Estimated by a model fitted to DFT

{"compound": "InGaZnO4", "space_group": "P2/m", "system": "Ge substituting for Zn adjacent to interstitial H, an ordered alloy", "method": "ML-HSE06", "remark": "shallow levels aren't counted", "charge transition level (+3/+1) below the conduction band minimum [eV]": 0.07}
{"compound": "polar orthorhombic HfO2", "system": "C at a site normally held by Hf directly beside Re occupying one Hf site", "method": "ML-estimated HSE06", "remark": "shallow levels aren't counted", "ε(+2/+1) − E_V [eV]": 2.84}
{"compound": "monoclinic ZrO2", "space_group": "P21/c", "system": "Zr vacancy beside a La_Zr substitution", "method": "ML-predicted HSE06", "fixed-charge binding energy (q = -3) [eV]": 0.65}
{"compound": "In0.5Ga0.5As, with In and Ga in alternate (001) planes (the real alloy is mostly random)", "system": "Ag_Ga-V_As complex", "method": "estimated HSE06", "remark": "shallow levels aren't counted", "transition level above valence band (0/-1) [eV]": 0.26}
{"compound": "ceria (CeO2)", "space_group": "Fm-3m", "system": "Ag_Ce-Nb_Ce pair", "method": "surrogate HSE06", "fixed-charge binding energy for Ag_Ce(-1) + Nb_Ce(+1) → Ag_Ce–Nb_Ce(0) [eV]": 0.69}
{"compound": "hexagonal La2O3", "system": "1NN complex of one Ca atom in place of a host La atom with the N_O substitutional defect", "method": "ML-predicted HSE06", "complex binding energy for total charge +5 [eV]": 1.32}
{"compound": "Al2O3", "space_group": "R-3c", "system": "Li_Al with a neighbouring V_Al carrying total charge -5, corundum", "method": "ML-r2SCAN", "migration barrier [eV]": 2.24}
{"compound": "sinoite (Si₂N₂O)", "system": "complex of a vanadium interstitial defect and substitutional Cd on the Si site", "method": "surrogate DFT-HSE06", "remark": "shallow levels aren't counted", "transition level above valence band (+1/0) [eV]": 1.84}
{"compound": "bulk 2H-MoS2", "system": "complex of one Be atom in place of a host Mo atom and Al at a site normally held by Mo at nearest-neighbour separation", "method": "ML-estimated HSE06", "remark": "shallow levels aren't counted", "-2/-3 level, VBM-referenced [eV]": 1.1}
{"compound": "HfZrO4", "space_group": "Pc", "system": "chromium atom at an interstitial site beside substitutional beryllium on the zirconium sublattice, an ordered alloy", "method": "ML-HSE06", "remark": "shallow levels aren't counted", "transition level above valence band (+1/0) [eV]": 2.83}
{"compound": "zinc-blende ZnTe", "system": "Ca-on-Zn substitution as a nearest neighbour of substitutional Ti on the Zn site", "method": "estimated HSE06", "binding energy (positive if they attract) (Ca_Zn(0) + Ti_Zn(-1) → Ca_Zn–Ti_Zn(-1)) [eV]": 0.07}
{"compound": "zinc-blende BAs", "system": "Zr interstitial with charge 0", "method": "estimated r2SCAN", "diffusion barrier [eV]": 2.67}
{"compound": "diamond-cubic Ge", "space_group": "Fd-3m", "system": "complex of an extra, interstitial F atom and a Li interstitial", "method": "estimated HSE06", "neutral-state association energy [eV]": 1.3}
{"compound": "GaP", "space_group": "F-43m", "system": "-1 state of Ta(Ga) diffusing via V(Ga), zinc-blende", "method": "ML-HSE06", "rate-limiting migration barrier [eV]": 2.25}
{"compound": "wurtzite ZnO", "space_group": "P63mc", "system": "nearest-neighbour pair of Fe occupying one Zn site and interstitial H", "method": "ML-estimated HSE06", "remark": "shallow levels aren't counted", "transition level below conduction band (+2/+1) [eV]": 1.5}
{"compound": "rutile SnO2", "system": "nearest-neighbor pair of interstitial Mn and Te replacing an O atom", "method": "ML-predicted HSE06", "remark": "shallow levels aren't counted", "thermodynamic charge transition level (+2/+1) from the valence band [eV]": 2.09}